Calculated results with some random noise added

{"formula": "hexagonal germanium dioxide", "case": "vacancy–H complex (V_{Ge}–H_{i})", "xc": "approximate HSE06", "remark": "v_Ge–H_i(-3) may not be converged; v_Ge–H_i can rearrange into a lower defect", "ε(3−/−) − E_v [eV]": 4.05}
{"formula": "aluminum nitride (AlN)", "case": "C–Hf complex (C_{N}–Hf_{Al})", "xc": "approximate HSE06", "ε(0/+) − E_v [eV]": 0.99}